Estimates, from a fitted model

Each compound, then its ML-estimated Debye temperature [K]
LaBiAsO 210
Rb2Sr3P4O14 360
TmB2Ru 480
La2Zr3Al9P7 420
Fe0.4Co0.6Si 620
TaNi2C2 430
SiNiIr 340
Ge3Re7 290